Estimated by a model fitted to DFT

Task: estimate the estimated r2SCAN+rVV10 result for a La (001) coating on Ta-terminated Ta2AlC (0001) (remark: this method has passed no lab check, and failed one on pairs that react).
Answer: work of separation W_sep 2.9 J/m²

Q: What does estimated r2SCAN+rVV10 give for Ni (111)/SnF4 (001) (remark: this method failed a lab check: work of separation)?
A: The work of separation W_sep is 0.54 J/m².

Task: estimate the estimated r2SCAN+rVV10 result for NdPt2 (110)/Lu2WO6 (101) (remark: this method failed a lab check: work of separation).
Answer: work of separation W_sep 2.08 J/m²

Task: estimate the estimated r2SCAN+rVV10 result for KBr (100)/AgScO2 (01-12).
Answer: work of separation W_sep 0.44 J/m²

Q: What does estimated r2SCAN+rVV10 give for PtSi (011)/Tl (10-10)?
A: The work of separation W_sep is 1.49 J/m².

Q: What does estimated r2SCAN+rVV10 give for I4/mcm Ir3Si(001) on P63/mmc Ru(10-11)?
A: The work of separation W_sep is 5.81 J/m².

Q: What does estimated r2SCAN+rVV10 give for Ti5Te4 (110)/tetragonal ZrO2 (100) (remark: this method failed a lab check: work of separation)?
A: The work of separation W_sep is 0.98 J/m².

Q: What does estimated r2SCAN+rVV10 give for Be (0001)/BaHCl (001) (remark: this method failed a lab check: work of separation)?
A: The work of separation W_sep is 0.42 J/m².

Task: estimate the estimated r2SCAN+rVV10 result for NbGa3 (001)/La3TaO7 (001) (remark: this method failed a lab check: work of separation).
Answer: work of separation W_sep 1.24 J/m²

Q: What does estimated r2SCAN+rVV10 give for PrCd (111)/Fe (100)?
A: The work of separation W_sep is 2.86 J/m².

Q: What does estimated r2SCAN+rVV10 give for CrB (111)/TiRu (110)?
A: The work of separation W_sep is 5.02 J/m².

Q: What does estimated r2SCAN+rVV10 give for TiN (100)/V2GaC (0001)?
A: The work of separation W_sep is 3.12 J/m².

Q: What does estimated r2SCAN+rVV10 give for LiH (100)/BaMgF4 (010)?
A: The work of separation W_sep is 0.56 J/m².

Task: estimate the estimated r2SCAN+rVV10 result for Pd2Si (10-10)/Cu (110).
Answer: work of separation W_sep 3.33 J/m²

Q: What does estimated r2SCAN+rVV10 give for MgAu (110)/AuI (001) (remark: this method failed a lab check: work of separation)?
A: The work of separation W_sep is 0.39 J/m².

Q: What does estimated r2SCAN+rVV10 give for TaB2 (0001)/β-W (111)?
A: The work of separation W_sep is 5.7 J/m².

Q: What does estimated r2SCAN+rVV10 give for rhombohedral Al2O3 (0001)/YN (100)?
A: The work of separation W_sep is 1.9 J/m².

Q: What does estimated r2SCAN+rVV10 give for Sb2S3 (101)/Si (110)?
A: The work of separation W_sep is 1.31 J/m².

Task: estimate the estimated r2SCAN+rVV10 result for Ti2Se (100)/Cu (110).
Answer: work of separation W_sep 2.92 J/m²

Task: estimate the estimated r2SCAN+rVV10 result for NdGa2 (0001)/BaB2O4 (11-20) (remark: this method failed a lab check: work of separation).
Answer: work of separation W_sep 1.19 J/m²

Task: estimate the estimated r2SCAN+rVV10 result for LaNi2 (111)/Ti3AlN (111).
Answer: work of separation W_sep 2.6 J/m²

Q: What does estimated r2SCAN+rVV10 give for R-3m Y2C(10-14) on C2/c Ta6S(001)?
A: The work of separation W_sep is 2.93 J/m².

Q: What does estimated r2SCAN+rVV10 give for In (101)/LaFeO3 (110) (remark: this method failed a lab check: work of separation)?
A: The work of separation W_sep is 0.95 J/m².

Q: What does estimated r2SCAN+rVV10 give for Zr (0001)/BaMg2As2 (0001) (remark: this method failed a lab check: work of separation)?
A: The work of separation W_sep is 1.59 J/m².

Q: What does estimated r2SCAN+rVV10 give for Ti3O (10-10)/Ti3SiC2 (0001)?
A: The work of separation W_sep is 3.85 J/m².

Task: estimate the estimated r2SCAN+rVV10 result for YCo5 (0001)/CeO2 (111) (remark: this method failed a lab check: work of separation).
Answer: work of separation W_sep 2.24 J/m²

Task: estimate the estimated r2SCAN+rVV10 result for a TiAl (101) coating on Ca-terminated CaSnO3 (010) (remark: this method failed a lab check: a work of adhesion's change between two substrates).
Answer: work of separation W_sep 1.54 J/m²

Task: estimate the estimated r2SCAN+rVV10 result for VB (010)/TaRuSb (100) (remark: this method failed a lab check: work of separation).
Answer: work of separation W_sep 3.53 J/m²

Task: estimate the estimated r2SCAN+rVV10 result for Pnma MoGe2(101) on Pnma BaI2(101) (remark: this method failed a lab check: work of separation).
Answer: work of separation W_sep 0.7 J/m²

Task: estimate the estimated r2SCAN+rVV10 result for Ni3Si (111)/BaSe3 (100) (remark: this method failed a lab check: work of separation).
Answer: work of separation W_sep 1.83 J/m²

Task: estimate the estimated r2SCAN+rVV10 result for BaMg2P2 (10-11)/Mg3Sb2 (10-11).
Answer: work of separation W_sep 1.13 J/m²

Q: What does estimated r2SCAN+rVV10 give for P63/mmc Ru(0001) on P63mc InN(0001)B (remark: this method failed a lab check: work of separation)?
A: The work of separation W_sep is 3.38 J/m².